Task: estimate the ML-r2SCAN+rVV10 shifted to the HSE06 gap result for triclinic C8H10FeCl4O6S2 [P-1].
Answer: absorption coefficient at 589 nm from direct transitions 0.0 per μm

Q: What does ML-r2SCAN+rVV10 shifted to the HSE06 gap give for orthorhombic K2MgGeS4 [Fddd]?
A: The absorption coefficient at 589 nm from direct transitions is 0.0 per μm.